Predictions of a model fitted to DFT for possibly hypothetical materials (not first-principles results)

Calculations on TiIr3 on H-terminated diamond(001) with ML-r2SCAN meta-GGA yield a γ_int of 2.54 J m-2.

With ML-r2SCAN meta-GGA, we obtain for the interface between HfRu and ZnTe (001) a γ_int of 1.10 J m-2.

Calculations on the interface between MgAu and In2AsP (001) with ML-r2SCAN meta-GGA yield a γ_int of 0.56 J m-2.

With ML-r2SCAN meta-GGA, we obtain for the interface between NbRh3 and N-terminated diamond (001) a γ_int of 3.66 J m-2.

Calculations on the interface between Cr3Si and O-terminated diamond (001) with ML-r2SCAN meta-GGA yield a γ_int of -1.55 J m-2.

Calculations on the interface between ZrOs and InAlP2 (001) with ML-r2SCAN meta-GGA yield a γ_int of 0.29 J m-2.

With ML-r2SCAN meta-GGA, we obtain for the interface between V3Pt and Si (001), with interfacial Bi a γ_int of 0.97 J m-2.

Calculations on Ta5Si3 on SiGe(001) with ML-r2SCAN meta-GGA yield a γ_int of 1.54 J m-2.

With ML-r2SCAN meta-GGA, we obtain for the interface between VAu2 and AlN (0001) a γ_int of 1.54 J m-2.

Calculations on the interface between LaIr2 and Si (111), with interfacial La with ML-r2SCAN meta-GGA yield a γ_int of -0.72 J m-2.

With ML-r2SCAN meta-GGA, we obtain for ScCu2Ga on Cd2SeTe(110) a γ_int of -0.33 J m-2.

Calculations on IrO2 on ZnTe(001) with ML-r2SCAN meta-GGA yield a γ_int of -0.77 J m-2.